Rough figures, taken from calculations and perturbed at random

We ran approximate HSE06 on a Ba atom occupying a Hf lattice site adjacent to a La atom occupying a Hf lattice site in monoclinic hafnium dioxide (remark: the host may rearrange around Ba_Hf–La_Hf(0); the host may rearrange around Ba_Hf(0)) and found that its pairing energy (positive = bound) for neutral pair from neutral constituents is 0.8 eV.